{"formula": "HgCrF6", "sg": "R-3", "xc": "ML-DFT-HSE06", "electronic part of the relative permittivity (εel)": 2.74}